Rough figures, taken from calculations and perturbed at random.

For a defect pair of a P atom occupying a Si lattice site and a P atom occupying a Si lattice site in 3C-SiC, we find the approximate HSE06 Eb (> 0 is attractive) for neutral defects to be about -0.02 eV.
For Cd3Lu on amorphous HfO2 (remark: a learned potential made the glass), the work of separation W_sep without relaxation at the approximate r²SCAN level of theory is about 2.6 J/m².
Going by approximate HSE06, the Eb (> 0 is attractive) for neutral defects for a defect pair of a La atom occupying a Ca lattice site and H in an interstitial position in fluorite CaF2 should be 4.52 eV.
At the approximate r2SCAN+rVV10 level, the work of separation W_sep for the MAX-phase Ti2AlN(0001)/cubic FeCo(110) interface is about 4.83 J/m².
